Task: estimate the ML-r2SCAN with HSE06 band edges result for a silicon-on-boron substitution (Si(B)) in CuBO2 (I-42d, tetragonal) (growth conditions giving the lowest defect formation energy) (remark: further charges may be stable).
Answer: defect formation energy at mid-gap 1.7 eV

Task: estimate the ML model of the study of a defect (r2SCAN, against HSE06's band edges) result for an interstitial polonium atom (Po(i)) in bismuth phosphate (C2/c, monoclinic) (remark: further charges may be stable).
Answer: ΔHf of the defect at EF = E_VBM + Eg/2 in its most favorable growth limit 3.7 eV

Q: What does ML-r2SCAN with HSE06 band edges give for interstitial niobium (Nb(i)) in SnNb3CsO10 (I222, orthorhombic) (growth conditions giving the lowest defect formation energy) (remark: further charges may be stable)?
A: The defect formation energy at mid-gap is -1.1 eV.

Task: estimate the ML model of the study of a defect (r2SCAN, against HSE06's band edges) result for a cobalt-on-copper substitution (Co(Cu)) in ZnCu2GeTeS3 (Cm, monoclinic) (remark: further charges may be stable).
Answer: ΔHf of the defect at EF = E_VBM + Eg/2 in its most favorable growth limit 0.6 eV